VTa2Ra3O9 (P-3m1, No. 164) (300 K) was studied in ML-r2SCAN+U, where its kL (no isotope scattering) equals 7.3 W/(m·K). Within ML-r2SCAN+rVV10, W2As3TeSe3 (P312, No. 149) (temperature: 300) is found to have an isotopically pure average lattice thermal conductivity at room temperature (r2SCAN, BTE) of 15.5 W/(m·K). Within ML-DFT-r2SCAN, Sn7TiO16 (P-4, No. 81) is found to have an isotopically pure average lattice thermal conductivity at room temperature (r2SCAN, BTE) of 16.2 W/(m·K). Within ML-DFT-r2SCAN, Pb3P6O6N8 (P-3, No. 147) (300 K) is found to have a kL (no isotope scattering) of 2.00 W/(m·K).